{"formula": "B2 Be1 F8", "sg": "C2/c, monoclinic", "xc": "ML-r²SCAN+rVV10", "cohesive energy [eV/atom]": 5.24}
{"formula": "Ba1 Mn2 Se4", "sg": "C2/m, monoclinic", "xc": "ML-r2SCAN", "cohesive energy [eV/atom]": 3.83}
{"formula": "In1 Mo3 N5", "sg": "P-62m, hexagonal", "xc": "ML-r2SCAN", "cohesive energy [eV/atom]": 5.14}
{"formula": "Ge1 Sb1 Sn2", "sg": "R3m, rhombohedral", "xc": "ML-r²SCAN+rVV10", "cohesive energy [eV/atom]": 3.40}
{"formula": "Mo1 O8 P2 Sr1", "sg": "C2/m, monoclinic", "xc": "ML-r2SCAN", "cohesive energy [eV/atom]": 5.70}
{"formula": "O5 Rh1 V1 Zn1", "sg": "P2_1/c, monoclinic", "xc": "ML-r2SCAN", "cohesive energy [eV/atom]": 5.01}
{"formula": "Ba7 Mg8 Rh16 Sr1", "sg": "Cm, monoclinic", "xc": "ML-r2SCAN", "cohesive energy [eV/atom]": 3.94}
{"formula": "Ba4 Pt1 S3", "sg": "Cmcm, orthorhombic", "xc": "ML-r2SCAN", "cohesive energy [eV/atom]": 4.86}